Rough figures, taken from calculations and perturbed at random

crystal & space group & system & method & remark & result \\
\hline
α-Al2O3 & - & Ti substituting for Al in the first coordination shell of a single Y atom replacing Al & approximate HSE06 & - & transition level below conduction band (0/-1) 1.72 eV \\
wurtzite GaN & - & Sc-on-Ga substitution with the P-on-N substitution as its nearest neighbour & approximate HSE06 & P_N–Sc_Ga(+6) can rearrange into a lower defect; P_N–Sc_Ga(+6) may not be converged & distance of the +6/+1 level below the conduction band 3.75 eV \\
C-type Y2O3 & - & vacancy of O next to a vacancy of O & approximate HSE06 & at or just beyond a band edge in HSE06 & transition level below conduction band (-1/-3) -0.39 eV \\
β-Si3N4 & P63/m & nearest-neighbor pair of a H atom at an interstitial site and a vacancy on the Si site & approximate HSE06 & the host may rearrange around v_Si–H_i(-1) & E_C − ε(-1/-3) 3.54 eV \\
rutile SnO2 & - & N-on-O substitution as a nearest neighbour of a single In atom replacing Sn & approximate HSE06 & In_Sn–N_O(+4) may not be converged & CBM-referenced depth of ε(+4/+3) 1.29 eV \\
zinc-blende GaAs & - & N on As's site next to N on As's site & approximate HSE06 & at or just beyond a band edge in HSE06 & 0/-2 thermodynamic level below the CBM 0.33 eV \\
monoclinic HfO2 & P21/c & C on O's site next to Nb on Hf's site & approximate HSE06 & C_O–Nb_Hf(+7) may not be converged; C_O–Nb_Hf(+5) may not be converged & +7/+5 transition level relative to the CBM (downward) 3.67 eV \\
HfSiO4 & I41/amd & F on O's site next to P on Si's site & approximate HSE06 & - & E_C − ε(+2/0) 3.27 eV \\
B4 ZnO & - & vacant zinc site & approximate HSE06 & - & charge transition level (-1/-2) below the conduction band minimum 1.57 eV \\
InGaZnO4 & P2/m & nearest-neighbor pair of interstitial fluorine and silicon substituting for gallium, an ordered alloy & approximate HSE06 & Si_Ga–F_i(0) can rearrange into a lower defect; Si_Ga–F_i can rearrange into a lower defect & +1/0 thermodynamic level below the CBM 2.28 eV \\